A fitted model's guesses (not simulated directly)

ML-r²SCAN+rVV10 run on Sr3SeS2 [P-3m1] finished: maximum longitudinal phonon frequency at the Gamma point = 279 1/cm
ML-r²SCAN run on PbNd2NiS5 [I4/mcm] finished: maximum longitudinal phonon frequency at the Gamma point = 370 1/cm
ML-r²SCAN run on Zn3SeO2 [Cc] finished: maximum longitudinal phonon frequency at the Gamma point = 524 1/cm
ML-r²SCAN run on CdBeSe2 [Pna21] finished: maximum longitudinal phonon frequency at the Gamma point = 511 1/cm
ML-r²SCAN run on NaTl3Cu4As2O12 [P2] finished: maximum longitudinal phonon frequency at the Gamma point = 836 1/cm
ML-r²SCAN run on Zr2Sc10Ge3O25 [P-1] finished: maximum longitudinal phonon frequency at the Gamma point = 823 1/cm
ML-r²SCAN+rVV10 run on Ho4H8IBr3O8 [I41/a] finished: maximum longitudinal phonon frequency at the Gamma point = 3741 1/cm
ML-r²SCAN run on BaCO3 [P21/m] finished: maximum longitudinal phonon frequency at the Gamma point = 1572 1/cm
ML-r²SCAN+rVV10 run on GeCl2F10 [P21/c] finished: maximum longitudinal phonon frequency at the Gamma point = 787 1/cm
ML-r²SCAN+rVV10 run on Sc2In6Se6S3 [Pnnm] finished: maximum longitudinal phonon frequency at the Gamma point = 341 1/cm
ML-r²SCAN run on Ag4ZnGe2S7 [Cc] finished: maximum longitudinal phonon frequency at the Gamma point = 422 1/cm
ML-r²SCAN run on BaSc2S4 [Pnma] finished: maximum longitudinal phonon frequency at the Gamma point = 383 1/cm
ML-r²SCAN run on Rb2Sr(SeO3)2 [I-4] finished: maximum longitudinal phonon frequency at the Gamma point = 822 1/cm
ML-r²SCAN run on olivine-type LiLuSiO4 finished: maximum longitudinal phonon frequency at the Gamma point = 1075 1/cm
ML-r²SCAN run on X1-Tb2SiO5 finished: maximum longitudinal phonon frequency at the Gamma point = 1068 1/cm
ML-r²SCAN run on C4H5N3 [Cmc21] finished: maximum longitudinal phonon frequency at the Gamma point = 3453 1/cm